Predictions of a model fitted to DFT for known or invented materials (not simulated directly)

Compound & Space group & Case & Method & Remark & Result \\
\hline
Ga0.4375Al0.5625P/In0.6875Al0.25Ga0.0625As0.9375P0.0625 interface on a (001) GaAs0.5P0.5 substrate & - & - & ML-HSE06+SOC & this method failed a lab check & valence band offset ΔE_v (positive if lower in In0.6875Al0.25Ga0.0625As0.9375P0.0625) -0.91 eV \\
Dy3FeInS7 & P6_3 & - & ML-DFT (r2SCAN) & - & hole effective mass 4.9 m0 \\
Zn0.875Hg0.125Te/Ga0.3125Al0.6875Sb interface on a (001) In0.0625Ga0.9375Sb substrate & - & - & ML-HSE06+SOC & this method failed a lab check & valence band offset ΔE_v (positive if lower in Al0.6875Ga0.3125Sb) -0.35 eV \\
LiPdCd3 & Cmcm & - & ML-DFT (r2SCAN) & - & bare plasma frequency ω_pl 6.41 eV \\
Sr3SiO5 & P1 & (1-21) surface plane, from the bulk band edges & ML-DFT (r2SCAN) & - & ionization potential 4.28 eV \\
K3SI & Pm-3m & - & ML-r2SCAN+rVV10 & without LO-TO splitting & maximum zone-center phonon frequency (no LO-TO splitting) 183 cm⁻¹ \\
ZrPdGe & Pnma & (101) surface plane & ML-DFT (r2SCAN) & - & workfunction 3.72 eV \\
NiCl2 & R-3m & (10-110) surface plane, from the bulk band edges & ML-hybrid DFT (HSE06) & - & ionization potential 8.32 eV \\
CrSi on top of Cd2SeTe(110) & - & - & ML-DFT (r2SCAN) & - & interfacial energy γ 1.76 J/m^2 \\
Tl2Hg3Se4 & C2/c & - & ML-r2SCAN and r2SCAN+rVV10 & - & low-frequency dielectric constant 30.3 \\
ZnSnTeO6 & P-31c & Te/Sn site exchange, charge: 0 & ML-DFT (r2SCAN) & - & close anti-site pair energy 1.23 eV \\
La2CeCaO6 & P4/mmm & - & ML-r2SCAN+U & - & formation energy per atom -3.53 eV atom⁻¹ \\
Sm10Ti2Ge3O25 & P21 & - & ML-hybrid DFT (HSE06) & - & ε_∞ 3.83 \\
CoTi6N4 & Cmcm & - & ML-hybrid DFT (HSE06) & - & predicted bandgap 0.00 eV \\
ZnIn2GeP4 & I-42m & (110) surface plane & ML-r2SCAN+rVV10 & - & specific surface energy 0.90 J/m^2 \\
KDyS2(10-14)/CuGaS2(110) & - & - & ML-r2SCAN+rVV10 with HSE06 band edges & 4f levels left out & valence band offset ΔE_v (positive if lower in CuGaS2) -0.90 eV \\